monoclinic CaAlGeCl7 (C2/c) was studied in ML-HSE06, where its estimated band gap E_g equals 5.1 eV.
Within ML-r²SCAN+rVV10, P63/mmc Ti2AlC(0001) on P42/nmc ZrO2(101) (remark: this method failed a lab check) is found to have an interface separation energy of 2.8 J m⁻².
Within ML-r2SCAN, Ge40Te22S38 glass (remark: a learned potential made the glass) is found to have a static relative permittivity ε_r of 14.
Within ML-r2SCAN, cubic ScCrPt4 (F-43m) is found to have an estimated band gap E_g of 0.0 eV.
the monoclinic CeCdCl6 (10-1) surface (C2/m) was studied in ML-r²SCAN+rVV10, where its surface formation energy equals 0.2 J m⁻².
triclinic BaNa2SnSe3S (P1) was studied in ML-HSE06, where its electronic part of the relative permittivity (ε_el) equals 4.7.
Within ML-r²SCAN with hybrid band edges, amorphous Si0.5Sm0.5O1.27N0.32 on 4H-SiC (remark: a learned potential made the glass; this method failed a lab check; 4f levels left out) is found to have a conduction-band offset ΔE_c (Si0.5Sm0.5O1.27N0.32 minus 4H-SiC) of 1.3 eV.
Within ML-HSE06 + spin-orbit coupling, In0.1875Ga0.8125As/AlAs0.75Sb0.25 on In0.325Ga0.675As(110) (remark: this method failed a lab check) is found to have a valence band step from AlAs0.75Sb0.25 to In0.1875Ga0.8125As of 0.2 eV.
monoclinic Mg2Te3 (C2/c) was studied in ML-r2SCAN, where its ε_elec from r2SCAN equals 9.
β-Al1.25In0.5Ga0.25O3/β-(InxGa1−x)2O3 (x = 0.125) on a (010) β-Al0.75In0.5Ga0.75O3 substrate was studied in an ML model of a dielectric-dependent hybrid + spin-orbit coupling (remark: this method failed a lab check), where its conduction band step from β-Al1.25In0.5Ga0.25O3 to β-In0.25Ga1.75O3 equals -0.6 eV.
Rh(001) on BaO-ended BaSnO3(001) (cubic perovskite structure) was studied in ML-r²SCAN+rVV10 with HSE06 band edges, where its n-SBH equals -0.1 eV.
Within an ML model of the study of adsorption in HSE06+D4 (starting from r²SCAN's structures), the rhombohedral V3Cd4O2 (0001) surface (R-3m) is found to have a HSE06-D4 E_ad of O of 1.8 eV.
the hexagonal Zr6NiP2 (10-10) surface (P-62m) was studied in ML-PBEsol, where its surface formation energy equals 1.9 J m⁻².
N on O's site in Ga7AlO12 (P-1) was studied in ML-r²SCAN with HSE06 band edges (remark: further charges may be stable), where its trap level E_t − E_v (0/-) equals 1.9 eV.
the Pd(111)/corundum-type Al2O3(0001) interface was studied in ML-r²SCAN+rVV10 (remark: this method failed a lab check), where its work of interfacial separation per unit area equals 1.3 J m⁻².
Within ML-r²SCAN+rVV10 and HSE06, monoclinic C6H5O4N2F (P2_1/c) is found to have a low-frequency dielectric constant of 4.1.
trigonal KCa4Ge3N3O10 (P312) was studied in ML-r2SCAN, where its hole effective mass m_h* equals 6 m₀.
monoclinic La5Pd5Au2 (C2/m) was studied in ML-r2SCAN, where its estimated band gap E_g equals 0.0 eV.
W2B on Si(110) was studied in ML-r2SCAN, where its interfacial energy σ equals 1.5 J m⁻².
W_i in rhombohedral WS2 (R3m) was studied in ML-HSE06 (remark: further charges may be stable), where its trap level E_t − E_v (+/0) equals 1.0 eV.
amorphous Ti0.6Sc0.4O1.8 on InP was studied in ML-r²SCAN with hybrid band edges (remark: a learned potential made the glass; this method failed a lab check), where its conduction-band offset ΔE_c (Ti0.6Sc0.4O1.8 minus InP) equals 1.6 eV.
β-AlInxGa1−xO3 (x = 0.25)/β-Al1.25In0.5Ga0.25O3 on a (−201) β-Al0.75In0.5Ga0.75O3 substrate was studied in an ML model of a dielectric-dependent hybrid + spin-orbit coupling (remark: this method failed a lab check), where its conduction band step from β-AlIn0.25Ga0.75O3 to β-Al1.25In0.5Ga0.25O3 equals 0.1 eV.
The (001) surface of Li7Al16H24 (Pmmm) was studied in an ML model of the study of adsorption in HSE06+D4 (starting from r²SCAN's structures), where its HSE06-D4 E_ad of Cl equals -1.5 eV.
Within ML-r²SCAN+rVV10, orthorhombic CsLiMnS2 (Immm) is found to have a hole effective mass m_h* of 4 m₀.
Within ML-r2SCAN, rhombohedral HfTi2O6 (R-3m) is found to have a hole effective mass m_h* of 1.5 m₀.
triclinic SrYGaTiO6 (P-1) was studied in ML-r2SCAN, where its ε_elec from r2SCAN equals 4.7.
Within ML-r2SCAN, monoclinic Na3AlO3 (C2/m) is found to have an estimated band gap E_g of 3.6 eV.
the TaNi3(001) [Pmmn]/GeSe(100) [Pnma] interface was studied in ML-r²SCAN+rVV10 with HSE06 band edges (remark: this method failed a lab check), where its n-SBH equals 0.5 eV.
Ba3NpO (P63/mmc) was studied in ML-r2SCAN, where its incompressibility equals 17 GPa.
Within ML-r2SCAN, Ti4GaFe8Ge2 (P-31m) is found to have an incompressibility of 156 GPa.
Within ML-r2SCAN, Si0.76Y0.17Al0.07O1.344N0.357 glass (remark: a learned potential made the glass) is found to have a formation energy of -2.6 eV atom⁻¹.
Within ML-HSE06 + spin-orbit coupling, InxGa1−xP (x = 0.5625)/AlP1−xSbx (x = 0.125) on a (001) GaAs substrate (remark: this method failed a lab check) is found to have a conduction band step from In0.5625Ga0.4375P to AlP0.875Sb0.125 of -0.3 eV.